Estimates, from a fitted model

Columns: ML-estimated compression modulus [gigapascals]; ML-estimated Debye θ [kelvins]; ML-estimated elastic modulus [gigapascals]; ML-estimated room-temperature thermal conductivity [W/(cm K)]; ML-estimated volume per atom [Å³]
CeSbO4 130, 409, 151, 0.0422, 13.89
RhBr3 23.5, 164, 35.1, 0.0196, 25.5
Ru0.45Cu0.55 204, 403, 231, 0.392, 12.76
CaY2Se4 58, 242, 65, 0.0204, 27.0
Mg0.85Fe0.15O 163, 818, 266, 0.075, 9.56
Pr2Sn2Se7 55, 212, 62, 0.0072, 26.0
Sb2PbS4 29.1, 190, 37.9, 0.0083, 24.7
CrCoC2 250, 691, 346, 0.167, 8.69
CrSI 18.7, 219, 42.0, 0.0357, 25.0
Sr0.98Ta0.02Se 47.9, 257, 71, 0.059, 30.2
MnS2O4 40.5, 343, 53, 0.0268, 14.33
Mg2C 98, 795, 196, 0.203, 13.51
MoSF3 21.3, 236, 34.5, 0.0178, 15.78
In0.6Ga0.4N (P63mc, No. 186) 150, 457, 186, 0.337, 13.68
Co0.98Ir0.02 196, 444, 212, 1.18, 11.15